A fitted model's guesses for possibly hypothetical materials

Formula & Symmetry & System & Functional & Remark & Result \\
\hline
K2PtS15 & Cc & S_Pt, in the growth environment that most promotes this defect & ML-r2SCAN+rVV10 with HSE06 band edges & further charges may be stable & energy of defect formation with the Fermi level at the gap centre 0.08 eV \\
CaFe2TiO6 & R3 & H_i, in the growth environment that most promotes this defect & ML-r2SCAN with HSE06 band edges & further charges may be stable & energy of defect formation with the Fermi level at the gap centre 0.33 eV \\
TlAsSe2 & Cc & Tl on As's site, in the growth that favours it most & ML-r2SCAN with HSE06 band edges & further charges may be stable & energy of defect formation with the Fermi level at the gap centre 0.61 eV \\
AgGa2AsSe2 & I-4m2 & Mg_Ga, in the growth environment that most promotes this defect & ML-r2SCAN+rVV10 with HSE06 band edges & further charges may be stable & energy of defect formation with the Fermi level at the gap centre 0.94 eV \\
GaN & P63mc & Fe on Ga's site & an ML model of the study of a defect (r2SCAN, against HSE06's band edges) & further charges may be stable & energy of formation of the defect with the Fermi energy at the gap centre, in the growth limit that favours it 1.33 eV \\
Na4WO5 & C2/m & W on Na's site & an ML model of the study of a defect (r2SCAN, against HSE06's band edges) & further charges may be stable & energy of formation of the defect with the Fermi energy at the gap centre, in the growth limit that favours it 0.23 eV \\
K4HfS4 & P-1 & V_S, in the growth environment that most promotes this defect & ML-r2SCAN+rVV10 with HSE06 band edges & further charges may be stable & energy of defect formation with the Fermi level at the gap centre 1.02 eV \\
Ba3ThZn4N2O6 & P-1 & Nd_Th & an ML model of the study of a defect (r2SCAN, against HSE06's band edges) & further charges may be stable & energy of formation of the defect with the Fermi energy at the gap centre, in the growth limit that favours it 0.31 eV \\
Sc2TeSe2 & Immm & As_Se, in the growth environment that most promotes this defect & ML-r2SCAN+rVV10 with HSE06 band edges & further charges may be stable & energy of defect formation with the Fermi level at the gap centre 0.78 eV \\
YCuZnAs2 & P3m1 & V_Zn, in the growth environment that most promotes this defect & ML-r2SCAN+rVV10 with HSE06 band edges & further charges may be stable & energy of defect formation with the Fermi level at the gap centre -0.16 eV \\
Li2W2O7 & P-1 & N_O, in the growth environment that most promotes this defect & ML-r2SCAN with HSE06 band edges & further charges may be stable & energy of defect formation with the Fermi level at the gap centre 3.09 eV \\
Al3GaP4 & P-43m & F_i, in the growth environment that most promotes this defect & ML-r2SCAN with HSE06 band edges & further charges may be stable & energy of defect formation with the Fermi level at the gap centre 2.06 eV \\
Sr2ZnSiS5 & P21 & V_Si, in the growth environment that most promotes this defect & ML-r2SCAN with HSE06 band edges & further charges may be stable & energy of defect formation with the Fermi level at the gap centre 1.49 eV \\
Mg3TeSe2 & Cc & Gd_Mg, in the growth environment that most promotes this defect & ML-r2SCAN+rVV10 with HSE06 band edges & further charges may be stable & energy of defect formation with the Fermi level at the gap centre 0.43 eV \\
Ba(N3)2 & P21/m & Ca_Ba & an ML model of the study of a defect (r2SCAN+rVV10, against HSE06's band edges) & further charges may be stable & energy of formation of the defect with the Fermi energy at the gap centre, in the growth limit that favours it 0.46 eV \\
YTaO4 & C2/c & F_i & an ML model of the study of a defect (r2SCAN, against HSE06's band edges) & further charges may be stable & energy of formation of the defect with the Fermi energy at the gap centre, in the growth limit that favours it 1.68 eV \\
matlockite-type NdOCl & - & Tb_Nd, in the growth environment that most promotes this defect & ML-r2SCAN with HSE06 band edges & further charges may be stable & energy of defect formation with the Fermi level at the gap centre 0.05 eV \\
CuBSe2 & I-42d & Mn on Cu's site, in the growth that favours it most & ML-r2SCAN with HSE06 band edges & further charges may be stable & energy of defect formation with the Fermi level at the gap centre 1.55 eV \\
SrGdCuSe2S & Cmcm & V_S, in the growth environment that most promotes this defect & ML-r2SCAN with HSE06 band edges & further charges may be stable & energy of defect formation with the Fermi level at the gap centre 2.69 eV \\
GeO2 & P42/mnm & C_O, in the growth environment that most promotes this defect & ML-r2SCAN with HSE06 band edges & further charges may be stable & energy of defect formation with the Fermi level at the gap centre 4.84 eV \\
HfOS & P213 & H_i, in the growth environment that most promotes this defect & ML-r2SCAN with HSE06 band edges & further charges may be stable & energy of defect formation with the Fermi level at the gap centre 1.69 eV \\
DyVO4 & I41/amd & Sn on V's site & an ML model of the study of a defect (r2SCAN, against HSE06's band edges, with one trapped carrier's self-interaction removed) & further charges may be stable & energy of formation of the defect with the Fermi energy at the gap centre, in the growth limit that favours it 2.11 eV \\
BaAl4K2O8 & P21/c & K on Ba's site, in the growth that favours it most & ML-r2SCAN with HSE06 band edges & further charges may be stable & energy of defect formation with the Fermi level at the gap centre -0.12 eV \\
GaAlP2 & R3m & Ni_Al, in the growth environment that most promotes this defect & ML-r2SCAN with HSE06 band edges & further charges may be stable & energy of defect formation with the Fermi level at the gap centre 1.59 eV \\
AlN & P63mc & H_i, in the growth environment that most promotes this defect & ML-r2SCAN with HSE06 band edges & further charges may be stable & energy of defect formation with the Fermi level at the gap centre 2.53 eV \\
Ca5Ge3O11 & P-1 & Pm_Ca, in the growth environment that most promotes this defect & ML-r2SCAN with HSE06 band edges & further charges may be stable & energy of defect formation with the Fermi level at the gap centre -0.54 eV \\
ZnIn2TeSe3 & P1 & Mn_Te, in the growth environment that most promotes this defect & ML-r2SCAN+rVV10 with HSE06 band edges & further charges may be stable & energy of defect formation with the Fermi level at the gap centre 1.59 eV \\
AcN & P-6 & Li_i, in the growth environment that most promotes this defect & ML-r2SCAN with HSE06 band edges & further charges may be stable & energy of defect formation with the Fermi level at the gap centre 0.22 eV \\
Hg3CdTe4 & P-43m & V_Te, in the growth environment that most promotes this defect & ML-r2SCAN with HSE06 band edges & further charges may be stable & energy of defect formation with the Fermi level at the gap centre 1.06 eV \\
Ag3Li3P2S8 & P1 & V_Ag, in the growth environment that most promotes this defect & ML-r2SCAN with HSE06 band edges & further charges may be stable & energy of defect formation with the Fermi level at the gap centre -0.40 eV \\
Ag3SbSe3S & Cm & V_Se, in the growth environment that most promotes this defect & ML-r2SCAN with HSE06 band edges & further charges may be stable & energy of defect formation with the Fermi level at the gap centre 0.80 eV \\
BaZr2F10 & C2/c & Al_Zr, in the growth environment that most promotes this defect & ML-r2SCAN with HSE06 band edges & further charges may be stable & energy of defect formation with the Fermi level at the gap centre 0.48 eV \\